Estimates, from a fitted model

Table. ML-estimated fundamental band gap [electron volts].
Si₄P₄Sb, 1.2
Li₆Ta₄TiO₁₅ (lithium tantalum titanium oxide), 3.9
Ba₂ErAlSe₅ (barium erbium aluminum selenide), 2.6
Pb0.9Sr0.1S, 0.9
SrZnSeO, 3.1
SiO₁.₆Te₀.₄, 4.5
RbGdZnS₃ (rubidium gadolinium zinc sulfide), 3.6
Cs₃Bi₂I₆F₃, 2.0
Sr₂HoInTe₅ (strontium holmium indium telluride), 1.4
Pb₀.₆₃Sn₀.₃₇Se (lead tin selenide), 0.08
MgCdGeS₄, 3.1
As₀.₉₈N₀.₀₂, 0.66
Ba₀.₈₃Sr₀.₁₇Cu₂SiSe₄, 2.5
Sr₀.₉₄Ca₀.₀₆PbO₃ (strontium calcium lead oxide), 1.9
Cs₀.₁₂Rb₂.₈₈Bi₂Br₉ (cesium rubidium bismuth bromide), 2.6
Tl2S3, 1.7
SbCrTe3, 0.08
Sc₂V₄O₁₃ (scandium vanadium oxide), 2.9
Cd₀.₁₇Hg₀.₈₃Se (cadmium mercury selenide), 0.54
Ag2O2Pr2SSe, 2.2
Tb₀.₆Dy₃.₄TiSe₄O₄, 0.34
Lu₅AgO₆ (lutetium silver oxide), 2.2
Al₀.₆Fe₀.₄HO₂, 2.8
Ni2CaTeO6, 2.8